Machine-learning estimates, not calculations

R-3m Ti5Al2C3(0001) on I41/amd TiO2(112) by estimated r2SCAN+rVV10 (remark: this method failed a lab check: work of separation) -> work of separation 2.93 J/m²
Pm-3m LaMg(110)/P2<sub>1</sub>3 zirconium oxysulfide (110) by estimated r2SCAN+rVV10 (remark: this method failed a lab check: work of separation) -> work of separation 1.97 J/m²
P6<sub>3</sub>22 SrTa<sub>4</sub>O<sub>11</sub>(10-12)/F-43m copper(I) iodide (110) by estimated r2SCAN+rVV10 -> work of separation 0.69 J/m²
Immm V<sub>3</sub>B<sub>4</sub>(001)/F-43m silicon carbide (110) by estimated r2SCAN+rVV10 (remark: this method failed a lab check: work of separation) -> work of separation 4.53 J/m²
interface between titanium nitride (001) and diniobium carbide (0001) (anti-CdI2 type) by estimated r2SCAN+rVV10 (remark: this method has passed no lab check, and failed one on pairs that react) -> work of separation 3.04 J/m²
P63/mmc AuSn(0001) on P42/mnm CoGa3(111) by estimated r2SCAN+rVV10 -> work of separation 2.29 J/m²
F-43m beryllium selenide (111)A/R3m indium monoselenide (0001) by estimated r2SCAN+rVV10 -> work of separation 0.26 J/m²
P21/m Ir4Si5(100) on Pm-3m RuAl(111) by estimated r2SCAN+rVV10 -> work of separation 4.59 J/m²
Fm-3m Co<sub>2</sub>FeGa(111)/P2<sub>1</sub>/m tantalum triselenide (10-1) by estimated r2SCAN+rVV10 -> work of separation 1.63 J/m²
P-3m1 palladium ditelluride (0001)/P2<sub>1</sub>/m Ta<sub>2</sub>Se<sub>3</sub>(10-1) by estimated r2SCAN+rVV10 -> work of separation 0.41 J/m²
P4/mmm TiAlN<sub>2</sub>(001) [rock salt (100)]/P4/mmm CoPt(001) by estimated r2SCAN+rVV10 -> work of separation 3.13 J/m²
P4<sub>1</sub>2<sub>1</sub>2 silica(001)/Pnma distrontium silicide (100) by estimated r2SCAN+rVV10 -> work of separation 2.79 J/m²
P-6m2 molybdenum monocarbide (11-20)/C2/m tantalum ditelluride (20-1) by estimated r2SCAN+rVV10 -> work of separation 1.17 J/m²
R32 nickel subsulfide (01-12)/Fd-3m silicon(110) by estimated r2SCAN+rVV10 (remark: this method failed a lab check: work of separation) -> work of separation 3.14 J/m²
Pm-3m ScPt(110)/P4/mmm iron palladium (001) by estimated r2SCAN+rVV10 -> work of separation 3.51 J/m²
I4<sub>1</sub>/amd tin(110)/P6<sub>2</sub>22 tantalum digermanide (0001) by estimated r2SCAN+rVV10 -> work of separation 1.97 J/m²
Im-3m molybdenum(110)/R32 nickel subsulfide (01-12) by estimated r2SCAN+rVV10 -> work of separation 3.62 J/m²
I-42d silver aluminum telluride (101)/P4<sub>2</sub>/mnm magnesium antimonate (001) by estimated r2SCAN+rVV10 -> work of separation 1.62 J/m²
I4/mmm SrGa<sub>4</sub>(101)/P-6m2 molybdenum monocarbide (10-10) by estimated r2SCAN+rVV10 -> work of separation 2.7 J/m²
Pm-3m LaPb<sub>3</sub>(100)/R-3c nickel carbide (10-14) by estimated r2SCAN+rVV10 -> work of separation 2.85 J/m²
F-43m gallium antimonide (100)/I4/mmm strontium orthotitanate (001) by estimated r2SCAN+rVV10 -> work of separation 0.75 J/m²
Imma BaAg<sub>2</sub>(011)/P6<sub>3</sub>/mmc lutetium(10-10) by estimated r2SCAN+rVV10 -> work of separation 1.64 J/m²
R-3m AgScO<sub>2</sub>(11-20)/Pmc2<sub>1</sub> InGaN<sub>2</sub>(010) [wurtzite (10-10)] by estimated r2SCAN+rVV10 -> work of separation 2.09 J/m²
C2/m Pt<sub>3</sub>Si(11-1)/Fdd2 palladium tetrafluoride (010) by estimated r2SCAN+rVV10 (remark: this method failed a lab check: work of separation) -> work of separation 3.39 J/m²
Pnma HfSi(001) on I4/mmm Gd2BiO2(101) by estimated r2SCAN+rVV10 -> work of separation 1.93 J/m²
P63/mmc TiSe(10-10) on Fm-3m Li2Te(110) by estimated r2SCAN+rVV10 (remark: this method failed a lab check: work of separation) -> work of separation 0.77 J/m²
I4/mmm diplatinum silicide (101)/P2/c scandium niobate (010) by estimated r2SCAN+rVV10 (remark: this method failed a lab check: work of separation) -> work of separation 0.73 J/m²
Pm-3m HfIr<sub>3</sub>(100)/I4/mmm neodymium oxytelluride (103) by estimated r2SCAN+rVV10 (remark: this method failed a lab check: work of separation) -> work of separation 2.18 J/m²
Im-3m tungsten(100)/F-43m boron phosphide (110) by estimated r2SCAN+rVV10 (remark: this method failed a lab check: work of separation) -> work of separation 4.13 J/m²
interface between niobium(110) and titanium monosilicide (210) (FeB type) by estimated r2SCAN+rVV10 (remark: this method has passed no lab check, and failed one on pairs that react) -> work of separation 3.68 J/m²
I-4 Zr<sub>3</sub>Te(101)/P-6m2 tungsten carbide (10-11) by estimated r2SCAN+rVV10 -> work of separation 3.87 J/m²
I4/mmm Pt2Si(101) on Cmcm YSi(111) by estimated r2SCAN+rVV10 -> work of separation 2.93 J/m²